Estimated by a model fitted to DFT

1. Bi(0001) coating on In$_{2}$O$_{3}$(01$\bar{1}$2) (corundum structure): ML-estimated r2SCAN+rVV10 (remark: this method failed a lab check: a work of adhesion's change between two substrates) work of separation 0.59 J m⁻²
2. monoclinic Sc$_{2}$Si$_{2}$O$_{7}$(010)/orthorhombic Ag$_{2}$GeS$_{3}$(100) interface: ML-estimated r2SCAN+rVV10 work of separation 0.53 J m⁻²
3. orthorhombic VB(010)/cubic PrPt$_{2}$(111) interface: ML-estimated r2SCAN+rVV10 work of separation 3.74 J m⁻²
4. Fd-3m LaRh2(111) on P21/m ZrSe3(001): ML-estimated r2SCAN+rVV10 (remark: this method failed a lab check: work of separation) work of separation 1.87 J m⁻²
5. Cmc21 Rb2Se3(110) on P-3m1 CaMg2Sb2(0001): ML-estimated r2SCAN+rVV10 work of separation 0.38 J m⁻²
6. hexagonal Re(10$\bar{1}$1)/orthorhombic NbB(001) interface: ML-estimated r2SCAN+rVV10 work of separation 5.7 J m⁻²
7. Zn(0001) coating on KBr(110) (rock salt type): ML-estimated r2SCAN+rVV10 (remark: this method failed a lab check: a work of adhesion's change between two substrates) work of separation 0.33 J m⁻²
8. cubic Rh(111)/hexagonal CdS(10$\bar{1}$0) interface: ML-estimated r2SCAN+rVV10 (remark: this method failed a lab check: work of separation) work of separation 1.74 J m⁻²